Task: estimate the ML-r2SCAN meta-GGA result for Ag4Al6Bi3Ti7 in No. 139.
Answer: Poisson's ratio σ 0.275

Q: What does ML-r2SCAN meta-GGA give for Al3CuSi2Zr3 in No. 189?
A: The Poisson's ratio σ is 0.252.

Task: estimate the ML-r2SCAN meta-GGA result for SiMn2Se4 in Fd-3m.
Answer: Poisson's ratio σ 0.311

Q: What does ML-r2SCAN meta-GGA give for AgNi3Se8 in No. 148?
A: The Poisson's ratio σ is 0.276.

Task: estimate the ML-r2SCAN meta-GGA result for Ag10Ge5O2Se3Si5 in No. 47.
Answer: Poisson's ratio σ 0.353

Q: What does ML-r2SCAN meta-GGA give for Au4Ba3BiZn3 in No. 166?
A: The Poisson's ratio σ is 0.346.

Task: estimate the ML-r2SCAN meta-GGA result for CMgN2 in No. 166.
Answer: Poisson's ratio σ 0.348

Q: What does ML-r2SCAN meta-GGA give for MgIrFeZn in F-43m?
A: The Poisson's ratio σ is 0.345.

Task: estimate the ML-r2SCAN meta-GGA result for Mg11MnRhSrY3 in No. 156.
Answer: Poisson's ratio σ 0.269

Q: What does ML-r2SCAN meta-GGA give for B2O6PbSn in No. 148?
A: The Poisson's ratio σ is 0.318.

Q: What does ML-r2SCAN meta-GGA give for AgIn2Sn5 in No. 121?
A: The Poisson's ratio σ is 0.438.

Q: What does ML-r2SCAN+rVV10 give for Au2GeTe3 in No. 36?
A: The Poisson's ratio σ is 0.339.

Q: What does ML-r2SCAN meta-GGA give for Au2Mg6NiPt5Si3 in No. 115?
A: The Poisson's ratio σ is 0.365.

Task: estimate the ML-r2SCAN meta-GGA result for Ag7AlP3Sr2 in No. 119.
Answer: Poisson's ratio σ 0.336

Task: estimate the ML-r2SCAN meta-GGA result for AcPt3 in No. 194.
Answer: Poisson's ratio σ 0.373

Task: estimate the ML-r2SCAN meta-GGA result for Ba3CO2 in Immm.
Answer: Poisson's ratio σ 0.301